Within ML-r2SCAN, a (110) slab of orthorhombic BaCoO2 (space group Cmcm, no. 63) is found to have a γ_surf of 0.66 J/m^2. A (311) slab of tetragonal Y2AgAl (space group P4/mmm, no. 123) was studied in ML-r2SCAN, where its γ_surf equals 1.24 J/m^2. Within ML-r2SCAN+rVV10, a (010) slab of triclinic GaSe2 (space group P-1, no. 2) is found to have a γ_surf of 0.25 J/m^2. A (10-11) slab of hexagonal VWAs2 (space group P-6m2, no. 187) was studied in ML-PBEsol, where its γ_surf equals 1.85 J/m^2. The (103) surface of Zn2SiAs2Se (space group I-4m2) was studied in ML-r2SCAN+rVV10, where its γ_surf equals 0.80 J/m^2. Within ML-r2SCAN, a (111) slab of Ni is found to have a γ_surf of 2.14 J/m^2. Within ML-r2SCAN, a (0001) slab of hexagonal YCoGe (space group P63/mmc, no. 194) is found to have a γ_surf of 1.50 J/m^2. Within ML-r2SCAN+rVV10, the (11-2) surface of Sr3BaTi4O12 (space group C2) is found to have a γ_surf of 1.42 J/m^2. The (20-21) surface of NbFe (space group P63/mmc) was studied in ML-r2SCAN, where its γ_surf equals 2.56 J/m^2. A (110) slab of cubic Ba2InZrO6 (space group Fm-3m, no. 225) was studied in ML-PBEsol, where its γ_surf equals 1.01 J/m^2. A (001) slab of orthorhombic Mg2HgCdSe4 (space group Pmm2, no. 25) was studied in ML-r2SCAN, where its γ_surf equals 0.35 J/m^2. Within ML-r2SCAN+rVV10, a (10-11) slab of hexagonal LiBa2BiSe (space group P63/mmc, no. 194) is found to have a γ_surf of 0.67 J/m^2.